Estimates, from a fitted model

For each compound: ML-estimated band gap [eV]; ML-estimated dielectric constant
Cu3Te2Au = 0.61, 19.3
Ca1.95Sr0.05ZnN2 = 1.67, 13.2
AgInSr2Se4 = 1.77, 13.4
Ga2Rb3I9 = 2.48, 6.6
CsBaBr0.5Cl2.5 = 7.35, 8.1
AgSe2Ce = 1.45, 18.3
HgAgMgSb3S7 = 1.62, 45.9
NaSc0.95Y0.05Se2O6 = 5.43, 8.8
Mn0.044Zn0.66Cd0.396Cu1.85SnS4.1 = 1.45, 10.9
InZn2AgS4 = 2.28, 8.6
LaYS3 = 2.29, 19.9
YTa3O6 = 1.22, 14.5
monoclinic Sb2Se1.2S1.8 (No. 14) = 1.42, 69
La0.96Sc0.04Y7O12 = 5.75, 13.5
AgGaSi2Se2.4S3.6 = 2.90, 8.4
V2Tl4Se11 = 1.06, 19.9
In2Ag2Zn3MgS8 = 2.46, 8.5
tetragonal Zn0.33Cd2.67P2 (No. 137) = 0.78, 19.7
Ca2Co0.05Mg0.95Si2O7 = 5.66, 10.8
hexagonal AgCdCO3F (No. 187) = 3.97, 13.0
AgAs3S5 = 1.91, 18.3
Al2Li2SiS6 = 4.43, 7.3
Sm2.7Sb0.3MnAlS7 = 1.98, 18.5
O6SmSr2Ta = 4.44, 26.9
Al0.99Ga0.01SnBO4 = 3.70, 14.2
Tl4As2S11 = 2.02, 16.3
Na0.9Tl0.1CrSe2 = 1.13, 14.1
Bi1.89Ca0.11Se3 = 0.48, 90
tetragonal BaMn1.8Zn0.2As2 (No. 139) = 0.81, 21.0
Hg3Na2Se4 = 1.47, 18.7
CsPb0.8Sn0.2I3 = 1.51, 25.4
Ga2Fe = 0.34, 54